Machine-learning estimates, not calculations

When a single Sr atom replacing Al with the Mg_Al substitutional defect as its nearest neighbour in wurtzite AlN is calculated with estimated HSE06, the fixed-charge binding energy for Mg_Al(0) + Sr_Al(+1) → Mg_Al–Sr_Al(+1) is 0.68 eV.

We ran estimated HSE06 on a nearest-neighbor pair of interstitial copper and an extra, interstitial carbon atom in alpha-quartz SiO2 in P3221 and found that its complex binding energy for total charge 0 is 3.03 eV.

We ran estimated HSE06 on the Cl_S-Zn_W pair in 2H-WS2 in P63/mmc (remark: shallow levels aren't counted) and found that its -1/-2 level below the conduction band minimum is 0.84 eV.

When the Mn_Si–V_Si complex [-1] in SiC in F-43m (3C) is calculated with estimated r2SCAN, the activation energy for migration is 4.33 eV.

We ran estimated HSE06 on substitutional P on the Ge site adjacent to Li occupying one Ge site in germanium and found that its binding energy (positive if they attract) (Fermi level at the conduction band's bottom) is 1.3 eV.

When a complex of the Sc_Y substitutional defect and one Ni atom in an interstitial position at nearest-neighbour separation in bixbyite Y2O3 is calculated with ML-predicted HSE06 (remark: shallow levels aren't counted), the ε(0/-1) measured down from the conduction band edge is 0.37 eV.

We ran ML-HSE06 on a complex of beryllium substituting for zinc and a vacant zinc site in InGaZnO4 in P2/m (an ordered alloy) (remark: shallow levels aren't counted) and found that its -1/-2 level relative to the VBM is 1.33 eV.

When the Te_Si-Cr_i pair in silicon is calculated with ML-HSE06, the binding energy for all-neutral constituents is 0.75 eV.

When the +1 state of I on F moving with a neighbouring V_F in CaF2 in Fm-3m (fluorite-type) is calculated with ML-estimated r2SCAN, the migration barrier is 2.04 eV.

We ran estimated HSE06 on B on the Hf sublattice adjacent to Ti occupying one Hf site in monoclinic HfO2 in P21/c (remark: shallow levels aren't counted) and found that its E(+1/0) − E_VBM is 0.74 eV.

When the Ga_As-Na_i complex in zinc-blende GaAs is calculated with estimated HSE06, the neutral binding energy is 1.45 eV.

When a complex of Ag at an Al site and N on the O site in sapphire (Al2O3) is calculated with ML-estimated HSE06 (remark: shallow levels aren't counted), the location of ε(-2/-3) above the valence band edge is 4.39 eV.